About these data: all values are estimated by a machine-learned model of the named method and are neither calculated nor measured. Some random noise has been added.

For reference, the estimated HSE06 neutral binding energy (referenced to the two isolated neutral defects, positive if pairing is favoured) for the 1NN complex of an interstitial Mo atom with substitutional Mg in germanium is 2.12 eV.
This section concerns Cr at an interstitial site at the plane of contact between amorphous Hf0.9Si0.1O1.45N0.36 and SiGe(001) (remark: an idealized interface; a learned potential made the glass), whose bulk-to-interface segregation energy in estimated r2SCAN is -2.38 eV.
Here the total binding energy for a vacancy decorated with two Bi and one Mg on adjacent substitutional sites in germanium (remark: all defects neutral) is given by estimated HSE06 as 4.8 eV.
Modelling an interface between Hf5Ge3 and Si(111) containing one O atom in an interstitial position (remark: an idealized interface) with estimated r2SCAN, one finds that the bulk-to-interface transfer energy (dopant energy at the best interface site minus that in the semiconductor) is -1.9 eV.
Estimated HSE06 puts the binding energy (cost of moving the two defects far apart, all species neutral) for a pair of adjacent defects in diamond comprising Sb at a site normally held by C and an interstitial Li atom at 0.46 eV.
The binding energy (drop in energy from two distant neutral defects to one neutral pair) for N on the Ge sublattice in the first coordination shell of Ta occupying one Ge site in SiGe (F-43m), according to estimated HSE06, is 1.0 eV.
If you need the total complex binding energy (summed formation energies of the neutral constituents minus that of the neutral cluster) for a single Sn2Be2V defect in Ge (Fd-3m), estimated HSE06 gives 2.74 eV.
Next is a pair of adjacent defects in SiGe, ordered as zinc blende (the real alloy is random) comprising one Cr atom in an interstitial position and one S atom in an interstitial position, where estimated HSE06 puts the defect-pair binding energy (all species neutral, positive for attraction) at 0.86 eV.
The estimated r2SCAN number for the dopant segregation energy of the S_i defect located at the Si(110)/Pt2Sn3 boundary (remark: an idealized interface) is -3.5 eV.
Going by estimated r2SCAN, the segregation energy (best interface site versus semiconductor bulk, negative values favour pile-up) for Al occupying one Si site at the Mg/Si(110) interface (remark: an idealized interface) should be -1.1 eV.
Q: What is the estimated r2SCAN dopant segregation energy (best interface site relative to the semiconductor interior, negative if the interface is preferred) for Na at an interstitial site at the boundary between Si(111) and a film of Pd2Ge (remark: an idealized interface)? A: about -1.4 eV.
We consider a single F atom replacing Si in the first coordination shell of an interstitial B atom in SiGe (remark: all defects neutral), for which the estimated HSE06 pair binding energy is 4.0 eV.
With the estimated r2SCAN functional, the dopant segregation energy (positive if the dopant prefers the semiconductor interior to every interface site) for HfIr3 (relaxed from COD 1522740) on SiGe(110) with Zn on the Si sublattice at the interface (remark: an idealized interface) works out to about -0.84 eV.
The incremental binding energy (separate cluster and interstitial minus the combined complex, all neutral) that estimated HSE06 assigns to the Na_i defect trapped by the dopant-decorated vacancy SeV in Si (Fd-3m) is 2.2 eV.
With exchange and correlation described by estimated r2SCAN, the segregation energy (energy change on moving the dopant from inside the semiconductor to its most stable interface site) for In on a host lattice site at an interface site in the amorphous Zr0.7La0.3O1.85/Si(001) stack (remark: an idealized interface; a learned potential made the glass) is about -0.39 eV.
